To the reader: each result here is what a machine-learned model estimates the named functional would give, not a calculation or measurement. Some random noise has been added.

In the ML-predicted r2SCAN description of substitutional Se on the Ge site in the interfacial region of amorphous TiZrO4/Ge(001) (remark: an idealized interface; a learned potential made the glass), the bulk-to-interface segregation energy is -1.9 eV.
We report the ML-predicted r2SCAN+rVV10 relaxed separation work for the NiAl(110)/TaN(110) (rock salt structure) interface after the addition of 4.9 atoms of B per square nanometre (remark: this method has passed no lab check, and failed one on pairs that react) as 3.16 J/m².
The entry for La substituting for Sr and substitutional Na on the Sr site side by side in SrTiO3 (I4/mcm) records the ML-predicted HSE06 pairing energy (isolated neutral defects minus neutral pair, positive if bound) as about 3.0 eV.
Checked the ML-predicted HSE06 defect-pair binding energy (all species neutral, positive for attraction) for a single Ta interstitial paired with substitutional Cr on the Al site at nearest-neighbour distance in zinc-blende AlAs and got 2.0 eV.
Estimated binding energy (cost of moving the two defects far apart, all species neutral) for a pair of adjacent defects in WSe2 (P63/mmc) comprising Zr on the W sublattice and Sb occupying one Se site (ML-predicted HSE06): about 0.1 eV.
In the ML-predicted HSE06 description of a defect pair in SiGe with one N atom in an interstitial position next to one Ni atom in an interstitial position, the neutral complex binding energy is 1.5 eV.
Turning to a defect pair in Si with the Sn_Si substitutional defect next to Ru at an interstitial site (remark: all defects neutral), the ML-predicted HSE06 pair binding energy amounts to -0.1 eV.
Note that the ML-predicted HSE06 defect-defect binding energy for Ba occupying one Si site and Ag on the Ge sublattice on neighbouring sites in SiGe, ordered as zinc blende (the real alloy is random) (remark: all defects neutral) is 1.7 eV.
The best-site segregation energy for the PtSn/Si(111) interface with the N_i defect (remark: an idealized interface), according to ML-predicted r2SCAN, is -1.4 eV.
For reference, the ML-predicted r2SCAN work of separation (relaxed separated slabs minus the joined interface, per unit area, with the impurity on its preferred side) for Pt(111)/TiO2(110) (rutile structure) with O at a dose of 1.4e15 cm^-2 between film and substrate (remark: not checked against measurements) is 0.00 J/m².
Going by ML-predicted HSE06, the cluster binding energy (isolated neutral vacancy and dopants minus the neutral cluster) for a cluster of one In and three As substituted next to a vacancy in Ge (Fd-3m) should be 5.2 eV.
Note on P occupying one Si site in the first coordination shell of an interstitial Fe atom in Si (remark: all defects neutral): pairwise binding energy with ML-predicted HSE06 is 0.8 eV.
System: a complex of Ca at a site normally held by Ge and the Cd-on-Ge substitution at nearest-neighbour separation in Ge; functional: ML-predicted HSE06; binding energy (cost of moving the two defects far apart, all species neutral): 1.73 eV.
According to ML-predicted r2SCAN, the work of separation (relaxed, with the impurity staying on whichever surface gives the lower energy) for Cd(0001) on V-ended aluminium diboride-type VB2(0001) with 7.4e14 O atoms per square centimetre trapped beneath the film (remark: not checked against measurements) equals about 0.70 J/m².
The ML-predicted r2SCAN+rVV10 functional places the relaxed work of separation (impurity left on the energetically preferred surface) for Mg(0001) in contact with rock salt-type LiF(110) across an interface containing 2.6 atoms of Si per square nanometre (remark: this method failed a lab check: a work of adhesion's change between two substrates) at 0.8 J/m².
The ML-predicted r2SCAN data give the dopant segregation energy (positive if the dopant prefers the semiconductor interior to every interface site) for Bi at a site normally held by Ge placed at the YNi-on-Ge(110) interface (remark: an idealized interface) as -1.8 eV.
